Provenance: each value below was estimated by a machine-learned model emulating the named method, and none was calculated or measured. Some random noise has been added.

For the In (101)/VSi-terminated A15-structured V3Si (001) boundary decorated with C at a dose of 1.2e15 cm^-2 (remark: not checked against measurements), we find the estimated r2SCAN work of separation after relaxation to be 0.7 J/m².
The value we adopt for the estimated HSE06 association energy (positive means attraction) for neutral pair from neutral constituents of Ti on Ge's site next to interstitial Hf in diamond-cubic Ge (Fd-3m) is 1.29 eV.
Estimated r2SCAN | an extra Hf atom between lattice sites at the interface between ZrSi2 (C49) and Ge (110) (remark: an idealized interface) | segregation energy (negative when the best interface site is more stable than a site inside the semiconductor) | about -2.5 eV
Entry for the N_Si substitutional defect at an interface site in the NiGe/SiGe (110) stack (remark: an idealized interface): estimated r2SCAN best-site segregation energy (interface minus semiconductor interior) = about -2.01 eV.
